Formula & Space group & Theory & Weiss constant θ [K] \\
\hline
MoCoCd$_{2}$O$_{6}$ & No. 71 & ML-r2SCAN+U & -21 \\